Estimated by a model fitted to DFT

a film of fcc Al(111) on FeB-type ZrGe(001) was studied in estimated r²SCAN+rVV10, where its work of separation equals 1.87 J/m².
Within estimated r²SCAN+rVV10, a film of orthorhombic LaFeO$_3$(100) on monoclinic Ga$_2$Se$_3$(010) is found to have a work of separation of 1.19 J/m².
Within estimated r²SCAN+rVV10, a film of D022 NbGa$_3$(101) on cubic TmMg(100) is found to have a work of separation of 3.09 J/m².
a film of cubic ZnSe(110) on half-Heusler VFeSb(110) was studied in estimated r²SCAN+rVV10, where its work of separation equals 1.94 J/m².
Zn(0001) deposited on rock salt-structured NaF(001) was studied in estimated r²SCAN+rVV10 (remark: this method failed a lab check: a work of adhesion's change between two substrates), where its work of separation equals 0.34 J/m².
Within estimated r²SCAN+rVV10, a film of β-W(110) on rhombohedral Ni$_3$Se$_2$(01$\bar{1}$2) is found to have a work of separation of 3.68 J/m².
Within estimated r²SCAN+rVV10, a film of cubic Na$_2$S(111) on orthorhombic InS(010) is found to have a work of separation of 0.39 J/m².
a film of D03 LaMg$_3$(110) on hexagonal BaAgP(10$\bar{1}$0) was studied in estimated r²SCAN+rVV10 (remark: this method failed a lab check: work of separation), where its work of separation equals 1.2 J/m².
a film of rhombohedral Bi(01$\bar{1}$2) on cubic SrHg(110) was studied in estimated r²SCAN+rVV10, where its work of separation equals 1.24 J/m².
Within estimated r²SCAN+rVV10, a film of body-centered tetragonal In(110) on rhombohedral PtTe(0001) is found to have a work of separation of 0.75 J/m².
Fd-3m MgCu2(100) on I41/amd YVO4(110) was studied in estimated r²SCAN+rVV10 (remark: this method failed a lab check: work of separation), where its work of separation equals 1.13 J/m².
Within estimated r²SCAN+rVV10, a film of cubic ZrN(100) on cubic MgAg(100) is found to have a work of separation of 2.28 J/m².